Output of a DFT surrogate.

Task: estimate the ML-RPBE result for a (011)-oriented surface of Ni₅AlP₂ (nickel aluminum phosphide) (Immm, no. 71).
Answer: S adsorption energy (RPBE) -1.26 eV

Q: What does ML-r2SCAN+rVV10 give for a (100)-oriented surface of Sn₃TeS₂ (C2/m, no. 12)?
A: The surface formation energy is 0.24 J/m².